Estimates from a network trained on simulations for known or invented materials

When Pd2Au3Ca2 (space group C2/m) is calculated with ML-r²SCAN, the formation energy from the elements is -0.6 eV/atom. We ran ML-r²SCAN on Hf3Mg3LuF21 (space group C2/c) (remark: without LO-TO splitting) and found that its maximum zone-center phonon frequency (no LO-TO splitting) is 654 cm⁻¹. When the (110) facet of TaSb3 (space group Pm-3m) is calculated with ML-GGA-PBEsol, the work function is 4.5 eV. When monoclinic LaTaO4(100) grown on hexagonal AlN(11-20) is calculated with ML-r2SCAN+rVV10 (remark: this method failed a lab check), the ideal work of separation is 1.6 J m⁻². When CoO2H (space group Pnma) is calculated with ML-QSGW, the estimated band gap is 5.1 eV. When Cu(001) on LaGaO3(010) (orthorhombic perovskite structure) is calculated with ML-r2SCAN+rVV10 with HSE06 band edges, the n-type Schottky barrier height is 2.8 eV. We ran ML-r²SCAN on melt-quenched amorphous Al30Fe53Ni17 (remark: a learned potential made the glass; the modulus is about 15% above a fully relaxed glass's) and found that its E is 137 GPa. We ran ML-r2SCAN with HSE06's shift on glassy Ge37Sb46Te17 (remark: a learned potential made the glass; this method failed a lab check) and found that its estimated optical gap E_opt from Tauc extrapolation is 0.3 eV.